Estimated by a model fitted to DFT

| crystal | theory | remark | work of separation [J/m²] |
|---|---|---|---|
| P63/mmc Ru(10-10) on Pm-3m BaMoO3(100) | estimated r2SCAN+rVV10 | - | 2.9 |
| Zr3Al3C5(0001) (P63/mmc)/GeTe(110) (Fm-3m) stack | estimated r2SCAN+rVV10 | this method failed a lab check: work of separation | 1.62 |
| CuPd(110) bonded to Si3N4(0001) (β-silicon nitride type) | estimated r2SCAN+rVV10 | this method failed its lab check | 1.94 |
| MgPd(111) (Pm-3m)/K2SnCl6(111) (Fm-3m) stack | estimated r2SCAN+rVV10 | this method failed a lab check: work of separation | 1.33 |
| ScB2(11-20) (P6/mmm)/TaB(010) (Cmcm) stack | estimated r2SCAN+rVV10 | - | 4.39 |
| CoAl(100) (Pm-3m)/ZnTe(110) (F-43m) stack | estimated r2SCAN+rVV10 | this method failed a lab check: work of separation | 2.48 |
| V(110) on Pd2Si(10−11) (Fe2P structure) | estimated r2SCAN+rVV10 | this method has passed no lab check, and failed one on pairs that react | 3.94 |
| Ti3B4(001) (Immm)/Nb(110) (Im-3m) stack | estimated r2SCAN+rVV10 | - | 3.52 |
| SrMg(111) (Pm-3m)/YPd3(111) (Pm-3m) stack | estimated r2SCAN+rVV10 | - | 2.62 |
| I41/amd Mo2N(001) on P212121 KAs(001) | estimated r2SCAN+rVV10 | this method failed a lab check: work of separation | 0.53 |
| TaSe3(001) (P21/m)/AlF3(11-20) (R-3c) stack | estimated r2SCAN+rVV10 | this method failed a lab check: work of separation | 0.19 |
| Zr2InN(0001) (P63/mmc)/MoB2(10-14) (R-3m) stack | estimated r2SCAN+rVV10 | - | 4.55 |
| Cu2HgGeS4(110) (I-42m)/Sc2S3(001) (Fddd) stack | estimated r2SCAN+rVV10 | - | 0.9 |
| P4/mmm TiAl(110) on F-43m AlAs(110) | estimated r2SCAN+rVV10 | this method failed a lab check: work of separation | 1.79 |
| LaFeO3(100) (Pnma)/Mg2Si(110) (Fm-3m) stack | estimated r2SCAN+rVV10 | - | 1.65 |
| Pm-3m CuAu3(111) on I41/amd SrCu2O2(100) | estimated r2SCAN+rVV10 | this method failed a lab check: work of separation | 1.33 |
| LaRu2(100) (Fd-3m)/ZrSi2(010) (Cmcm) stack | estimated r2SCAN+rVV10 | - | 4.53 |
| FeAs2(101) (Pnnm)/NaCl(100) (Fm-3m) stack | estimated r2SCAN+rVV10 | - | 0.3 |
| RbDyS2(10-11) (R-3m)/MgSiAs2(110) (I-42d) stack | estimated r2SCAN+rVV10 | - | 0.61 |
| TaB(010) (Cmcm)/ScGe2(021) (Cmcm) stack | estimated r2SCAN+rVV10 | - | 4.08 |
| YPt2(110) (Fd-3m)/Ta3S2(010) (Aem2) stack | estimated r2SCAN+rVV10 | - | 1.48 |
| Fm-3m DyH2(111) on Fm-3m AgBr(110) | estimated r2SCAN+rVV10 | this method failed a lab check: work of separation | 1.28 |
| TaAs2(10-1) (C2/m)/BPO4(100) (I-4) stack | estimated r2SCAN+rVV10 | this method failed a lab check: work of separation | 0.21 |
| P-3m1 HfTe2(0001) on R-3m RbLuSe2(0001) | estimated r2SCAN+rVV10 | this method failed a lab check: work of separation | 0.4 |